Approximate values: calculated results with some random noise added.

Using approximate r2SCAN+rVV10, we find that the rigid work of separation for the Ag(111)–monolayer Bi2Te3 interface is about 0.7 J/m^2.
Note that the approximate r²SCAN 3D migration barrier for the Pt–vacancy pair moving on the Ni sublattice in fcc Ni is 2.3 eV.
Modelling a nearest-neighbor As_N–Mg_Ga pair in hexagonal GaN (remark: As_N–Mg_Ga(+3) has rearranged away from the named sites; As_N–Mg_Ga can rearrange into a lower defect) with approximate HSE06, one finds that the metastable Ec − ε(3+/2+) is about 2.73 eV.
Note on a nearest-neighbor F_O–V_O pair in wurtzite BeO (P63mc): Eb ((F_O–V_O)′ from F_O′ + V_O×, energy cost of separating the pair) with approximate HSE06 is 1.34 eV.
Property: CBM of CaF2 relative to Sb2Te3; system: Fm-3m CaF2(111) on R-3m Sb2Te3(0001); approximate r2SCAN+rVV10 with HSE06 band edges value: about 4.1 eV.
Checked the approximate HSE06 metastable Ec − ε(6+/5+) for C on O's site next to Ge on In's site in bixbyite In2O3 (Ia-3) (remark: the host may rearrange around C_O–Ge_In(+5); C_O–Ge_In(+5) may not be converged) and got 1.92 eV.
The approximate HSE06 Eb (EF = Ev + Eg/2, energy cost of separating the pair) for a nearest-neighbor Ge_Al–O_N pair in wurtzite AlN is about -1.1 eV.
Using approximate r²SCAN, we find that the migration barrier Em in the [1 0 1] direction for Sb migration by the interstitial mechanism in ZrO2 (P21/c, monoclinic, charge +5) (remark: r2SCAN's barrier changed by -0.31 eV from the smaller supercell to the larger, so it may not be converged in the cell's size) is 2.15 eV.
For P63mc MoN(10-10) on P63/mmc LaSeF(10-10) (remark: this method failed a lab check: work of separation), the W_sep expected from approximate r2SCAN+rVV10 is about 0.87 J/m^2.
With the approximate HSE06 functional, the Eb (neutral defects, energy cost of separating the pair) for a nearest-neighbor B_Si–C_Si pair in zinc-blende Si0.5Ge0.5 (an ordered alloy) (remark: B_Si–C_Si(-1) can rearrange into a lower defect; B_Si(-1) can rearrange into a lower defect; C_Si(0) can rearrange into a lower defect) works out to -0.3 eV.
Q: What is the approximate r²SCAN substitutional impurity energy in the first atomic plane of silicon, referenced to the principal interfacial site for Se_Ge or Se_Si at the Ge/Si(110) interface (1.59×10¹⁴ per cm²)? A: about 0.2 eV.
